Values estimated by a neural network for materials that may not exist

We ran ML-r2SCAN+rVV10 on amorphous Zn$_{0.06}$Te$_{0.53}$Se$_{0.41}$ (remark: a learned potential made the glass) and found that its formation energy is 0.04 eV/atom. We ran ML-r2SCAN+rVV10 on amorphous Si46Nb28N19H7 at 2.191 g/cm³ (remark: a learned potential made the glass) and found that its formation energy is -0.32 eV/atom. We ran ML-r2SCAN+rVV10 on amorphous Si–C (58 at.% Si and 42 at.% C, 2.457 g/cc) (remark: a learned potential made the glass) and found that its formation energy is 0.29 eV/atom. We ran ML-r2SCAN+rVV10 on amorphous Ge$_{0.27}$Sb$_{0.12}$Se$_{0.18}$S$_{0.43}$ (remark: a learned potential made the glass) and found that its formation energy is -0.23 eV/atom.